Machine-learning estimates, not calculations

crystal & symmetry & case & functional & remark & result \\
\hline
TiO2 & P42/mnm & Pd migration by the interstitial mechanism, rutile, charge +3 & ML-r2SCAN & - & migration barrier 1.01 eV \\
rutile GeO2 & - & nearest-neighbour pair of the Cu-on-Ge substitution and Al occupying one Ge site & ML-predicted HSE06 & shallow levels aren't counted & E(+1/0) − E_VBM 0.04 eV \\
monoclinic HfO2 & - & one Fe atom in an interstitial position immediately neighbouring the Sr-on-Hf substitution & ML-predicted HSE06 & - & stabilization energy of the pair in Sr_Hf(-2) + Fe_i(+3) → Sr_Hf–Fe_i(+1) 1.96 eV \\
4H-SiC & - & N_Si + V_Si complex with charge 0 & ML-estimated r2SCAN & - & migration energy 5.97 eV \\
HfZrO4 & Pc & Fe_Hf substitution paired with a Li_Zr substitution, an ordered alloy & estimated HSE06 & - & reaction energy gain for Fe_Hf(+1) + Li_Zr(+1) → Fe_Hf–Li_Zr(+2) 0.47 eV \\
hexagonal La2O3 & P-3m1 & Cl on O's site next to interstitial Mn & ML-predicted HSE06 & shallow levels aren't counted & +4/+3 transition level relative to the CBM (downward) 3.31 eV \\
diamond & - & 1NN complex of a single Zn atom replacing C with the Sn_C substitutional defect & estimated HSE06 & shallow levels aren't counted & ε(+1/0) − E_V 0.54 eV \\
InP & - & substitutional strontium impurity at the indium site neighboring the vanadium interstitial & ML-HSE06 & - & binding energy (positive if they attract) (Fermi level at the conduction band's bottom) 0.55 eV \\
wurtzite ZnO & - & molybdenum substituting for zinc beside substitutional aluminum on the zinc sublattice & estimated HSE06 & - & reaction energy gain for Al_Zn(+1) + Mo_Zn(+3) → Al_Zn–Mo_Zn(+4) -1.41 eV \\
SiO2 & P3221 & substitutional I on the O sublattice diffusing with a O vacancy with charge +1, α-quartz & ML-r2SCAN & - & energy barrier for diffusion (excluding formation) 4.37 eV \\
bulk 2H-WS2 & - & Br_S-Re_W pair & ML-estimated HSE06 & - & binding energy (positive if they attract) (Fermi level at the valence band's top) -0.69 eV \\
θ-Al2O3 & - & As on Al's site next to a vacancy of O & ML-estimated HSE06 & shallow levels aren't counted & ε(-1/-2) referenced to the valence band edge 5.6 eV \\
diamond cubic Si & Fd-3m & Ga substituting for Si and the K_i defect side by side & ML-HSE06 & - & binding energy evaluated at mid-gap 0.6 eV \\
zinc-blende GaAs & F-43m & Cu replacing a Ga atom paired with a Mn interstitial & surrogate HSE06 & - & binding energy (positive if they attract) (Fermi level at the valence band's top) 1.12 eV \\
hexagonal GaN & - & Y replacing a Ga atom paired with a vacancy on the N site & estimated HSE06 & shallow levels aren't counted & transition level above valence band (+1/0) 2.7 eV \\
SiGe, ordered as zinc blende (the real alloy is random) & - & Se(i) carrying total charge 0 & ML-estimated r2SCAN & - & hopping barrier for long-range diffusion 1.44 eV \\
zinc-blende ZnTe & - & Nb on Zn's site next to interstitial Ni & estimated HSE06 & shallow levels aren't counted & thermodynamic charge transition level (0/-1) from the valence band 1.77 eV \\
ZnS & - & interstitially diffusing Pd, q = 0, zinc-blende & surrogate r2SCAN & - & hopping barrier for long-range diffusion 0.63 eV \\
Si2N2O & Cmc21 & O on the N sublattice paired with S substituting for N at nearest-neighbour distance & ML-estimated HSE06 & - & pair binding energy at total charge -2 0.61 eV \\
SnO & P4/nmm & tungsten migration by the interstitial mechanism, tetragonal, charge +2 & surrogate HSE06 & - & migration barrier 1.12 eV \\
bixbyite Sc2O3 & - & nearest-neighbour pair of Mg substituting for Sc and the Li_i defect & surrogate HSE06 & shallow levels aren't counted & transition level above valence band (+1/0) 0.42 eV \\
wurtzite AlN & - & +1 state of Ga on N moving with a neighbouring V_N & ML-HSE06 & - & migration enthalpy 4.11 eV \\
hafnon, HfSiO4 & - & gallium atom occupying a hafnium site next to scandium substituting for hafnium & estimated HSE06 & shallow levels aren't counted & +1/0 charge-state transition energy above the VBM 0.27 eV \\
rock-salt MgO & - & Sc on Mg's site next to interstitial Mn & ML-predicted HSE06 & - & fixed-charge binding energy for Sc_Mg(0) + Mn_i(-1) → Sc_Mg–Mn_i(-1) 0.78 eV \\